Surrogate-model predictions

{"compound": "C49 zirconium disilicide (001) deposited on cubic PdCu3 (100)", "method": "ML-r²SCAN+rVV10", "ideal work of separation (W_sep) [J/m²]": 3.3}
{"compound": "cubic lanthanum monotelluride (100) deposited on tetragonal trinickel phosphide (110)", "method": "ML-r²SCAN+rVV10", "ideal work of separation (W_sep) [J/m²]": 1.9}
{"compound": "C2/m CuAl(10-1) on Fm-3m Ar(100)", "method": "ML-r²SCAN+rVV10", "remark": "this method failed a lab check: work of separation", "ideal work of separation (W_sep) [J/m²]": 0.18}
{"compound": "hexagonal Hf5Ge3 (10-10) deposited on cubic potassium hexachlorostannate (110)", "method": "ML-r²SCAN+rVV10", "remark": "this method failed a lab check: work of separation", "ideal work of separation (W_sep) [J/m²]": 2.02}
{"compound": "monoclinic PbTi3O7 (001) deposited on cubic zinc sulfide (110)", "method": "ML-r²SCAN+rVV10", "ideal work of separation (W_sep) [J/m²]": 0.5}
{"compound": "hexagonal lanthanum (0001) deposited on hexagonal niobium nitride (10-12)", "method": "ML-r²SCAN+rVV10", "ideal work of separation (W_sep) [J/m²]": 3.34}
{"compound": "Im-3m Ir3Ge7(100) on Fm-3m Al(100)", "method": "ML-r²SCAN+rVV10", "ideal work of separation (W_sep) [J/m²]": 2.3}
{"compound": "bcc tungsten (110) deposited on antifluorite diiridium phosphide (111)", "method": "ML-r²SCAN+rVV10", "ideal work of separation (W_sep) [J/m²]": 4.6}
{"compound": "tin (100) on sodium tantalate (010) (orthorhombic perovskite structure)", "method": "ML-r²SCAN+rVV10", "remark": "this method failed a lab check: a work of adhesion's change between two substrates", "separation work [J/m²]": 0.48}
{"compound": "cubic zirconium dodecaboride (111) deposited on rhombohedral Bi2GeTe4 (0001)", "method": "ML-r²SCAN+rVV10", "remark": "this method failed a lab check: work of separation", "ideal work of separation (W_sep) [J/m²]": 1.13}
{"compound": "cubic titanium carbide (100) deposited on chalcopyrite copper indium telluride (001)", "method": "ML-r²SCAN+rVV10", "remark": "this method failed a lab check: work of separation", "ideal work of separation (W_sep) [J/m²]": 0.97}
{"compound": "monoclinic titanium monoxide (201) deposited on cubic zinc selenide (110)", "method": "ML-r²SCAN+rVV10", "remark": "this method failed a lab check: work of separation", "ideal work of separation (W_sep) [J/m²]": 1.41}